ML-r²SCAN predicts that the (1 1 0) surface plane of PdTaCo2 (Fm-3m, No. 225) has a work function of 4.58 eV. an ML model of the study of adsorption in HSE06+D4 (starting from r2SCAN's structures) gives the (0 0 1) surface plane of ordered Ge1.5Sn0.5Re (P4/mmm, No. 123) an adsorption energy of H by HSE06+D4 of -0.24 eV. ML-r²SCAN predicts that the (112) surface of AgNbS2 (I-42d) has a surface energy of 0.38 J/m². ML-HSE06 predicts that the (2 2 -1) surface plane of Bi3V2Mn6La9S17 (C2/c, No. 15) (from the bulk band edges) has an ionization potential of 4.46 eV.